A fitted model's guesses for possibly hypothetical materials (not calculations):

According to ML-r2SCAN, a-SiTaOxNy (Si:Ta = 57:43, O:N = 77:23) (remark: a learned potential made the glass) has a predicted gap with tail states of 2.61 eV.
According to ML-r2SCAN+rVV10, amorphous Al80Si14Zr6 oxynitride with 39% N (remark: a learned potential made the glass) has a formation energy per atom of -2.42 eV atom⁻¹.
At the ML-r2SCAN level, Rh solute in hcp Co at 750 K shows a free energy of solute segregation to grain boundaries of -0.18 eV.
At the ML-r2SCAN with HSE06's shift level, a-HfCaOxNy (Hf:Ca = 54:46, O:N = 70:30) (remark: a learned potential made the glass; this method failed a lab check) shows a predicted Tauc optical gap of 3.68 eV.
At the ML model of a dielectric-dependent hybrid with spin–orbit coupling level, SrZrO3/Ba0.5Ca0.5SnO3 on NdScO3(001) (remark: this method failed a lab check) shows a conduction band offset (Ba0.5Ca0.5SnO3 relative to SrZrO3) of -2.06 eV.
According to ML-r2SCAN with HSE06 band edges, a Hf2Cu/Ge (111) Schottky contact (remark: this method failed a lab check) has an electron Schottky barrier of 0.47 eV.
According to ML-r2SCAN, the (0001) facet of Ti5Cd2B8Bi in P3m1 has a specific surface energy of 0.30 J/m².
At the ML-r2SCAN level, a-Co0.57Fe0.24Ta0.1B0.09 (remark: a learned potential made the glass; the modulus is about 15% above a fully relaxed glass's) shows an elastic modulus (E) of 166 GPa.